ML estimates for known or invented materials (not first-principles results):

When cubic NbRuSb (110) on a trigonal MgBr2 (0001) substrate is calculated with ML-r2SCAN+rVV10 with HSE06 band edges, the valence offset (film less substrate) is 4.07 eV. When the Ta(In) alloy at 750 K is calculated with ML-r2SCAN meta-GGA, the free energy of segregation to grain boundaries is -0.35 eV. We ran ML-r2SCAN meta-GGA on Ba3 Nb2 O8(010) surface [C2/m, monoclinic] (from the bulk band edges) and found that its ionization energy is 5.64 eV. When samarium replacing zinc in S3 Se1 Zn4 [P-43m, cubic] is calculated with ML-r2SCAN with HSE06 band edges (remark: further charges may be stable; 4f levels left out), the transition level above valence band (0/-1) is 3.06 eV. We ran ML-HSE06 + SOC on an AlAs0.6875P0.3125/In0.3125Al0.6875As0.125P0.875 heterostructure (substrate: In0.375Al0.625As(001)) (remark: this method failed a lab check) and found that its electron barrier from the first layer into the second is 0.06 eV. When Hg0.125Mg0.875S0.9375Te0.0625/Hg0.5Mg0.5Te on CdTe(110) is calculated with ML-HSE06 + SOC (remark: this method failed a lab check), the hole barrier from the first layer into the second is -0.79 eV. We ran ML-r2SCAN+U on As1 O6 Ti1 V1 [P-31c, trigonal] and found that its shear modulus is 116 GPa. We ran ML-r2SCAN meta-GGA on Al1 B1 Ge1 Zn1 Zr19 [P4/mmm, tetragonal] and found that its predicted band gap is 0.00 eV. When Al24 Cr1 Mn1 [C2/m, monoclinic] is calculated with ML-r2SCAN meta-GGA, the bulk modulus is 92 GPa. We ran ML-r2SCAN meta-GGA on Ca15 O24 Pr4 Y2 [P21, monoclinic] and found that its static dielectric constant is 18.2. When the (30-1) surface of La3Mg2TaO9 [P21/c] is calculated with ML-r2SCAN meta-GGA, the ionization energy is 5.94 eV. We ran ML-r2SCAN with HSE06 band edges on Nb4N5 on ZnO(10-10) (remark: this method failed a lab check) and found that its electron barrier is -0.07 eV. We ran ML-r2SCAN meta-GGA on one titanium and one tantalum atom with their lattice sites swapped in C9 Cr4 Nb2 Ta1 Ti5 [P4/n, tetragonal] (charge: 0) and found that its energy to exchange two nearby atoms is -0.12 eV. We ran ML-r2SCAN+rVV10 on a learned potential's paths on interstitial aluminum diffusion in Al7 K2 P9 Zn2 [C2/m, monoclinic] (ion charge: 3, path: the easiest) and found that its migration barrier is 1.00 eV. We ran ML-r2SCAN meta-GGA on Ba15 Hg10 Mn12 S20 Zn8 [Pmm2, orthorhombic] and found that its shear modulus is 22.3 GPa. We ran ML-r2SCAN+rVV10 on Cl4 Cs1 In1 K2 [P2/m, monoclinic] and found that its mean electron effective mass is 0.74 m_e. We ran ML-r2SCANh on Ca1 Cd1 Sb4 Se12 [Cc, monoclinic] and found that its formation energy is -0.48 eV/atom. When largely disordered Ni3Hf/a-Al2O3, with 4.5 O/nm² at the interface is calculated with ML-r2SCAN meta-GGA (remark: a learned potential made the glass; this method failed a lab check), the effective work function is 4.19 eV. When TiSi2 (111) [Fddd]/monoclinic ZrSe3 (001) is calculated with ML-r2SCAN+rVV10 with HSE06 band edges (remark: this method failed a lab check), the electron barrier is 0.20 eV. When a dilute Ag dopant in Cu is calculated with ML-r2SCAN meta-GGA, the heat of solution from its element is 0.61 eV. We ran ML-r2SCAN+rVV10 on a Zr (0001)/Al-terminated Ti2AlN (0001) stack (remark: this method failed a lab check) and found that its work of separation is 3.51 J/m². When Cs4 Hg9 Pb3 Pt4 [Pm-3m, cubic] is calculated with ML-r2SCAN+rVV10, the shear modulus is 14.7 GPa. We ran ML-r2SCAN+rVV10 on Al1 Ba1 Mn2 Si2 [P4mm, tetragonal] and found that its formation energy is -0.34 eV/atom. We ran ML-r2SCAN meta-GGA on the ScPd2Ga/6H-SiC (0001) interface and found that its interface energy is 1.45 J/m². When interstitial H in Cu2CdSnTeS3 [Cm] is calculated with an ML model of the study of a defect (r2SCAN, against HSE06's band edges) (remark: further charges may be stable), the defect's formation energy in mid-gap, under the growth that favours it is 1.35 eV. We ran ML-HSE06 hybrid DFT on K1 O3 Tc1 [Pm-3m, cubic] and found that its predicted band gap is 0.00 eV. We ran ML-r2SCAN+rVV10 on H4 I3 N1 [Pnma, orthorhombic] and found that its formation energy is -0.33 eV/atom. We ran ML-r2SCAN+rVV10 on Tl2SnIBrCl2 [I4mm] and found that its mean electron effective mass is 0.33 m_e. We ran ML-HSE06 hybrid DFT on Rb6HCl5 [C2/m] and found that its predicted band gap is 5.01 eV. When Sn2Te3Se3 [P1] is calculated with ML-r2SCAN+rVV10, the formation energy is -0.20 eV/atom. When a-Al–Si–Hf–Y–O–N (21.1 at.% Al, 11.1 at.% Si, 5.6 at.% Hf, 2 at.% Y, 44.6 at.% O and 15.7 at.% N) is calculated with ML-r2SCAN meta-GGA (remark: a learned potential made the glass), the static dielectric constant is 10.2. We ran ML-r2SCAN with HSE06 band edges on the MgAg/BAs (001) interface (remark: this method failed a lab check) and found that its electron barrier is 1.31 eV.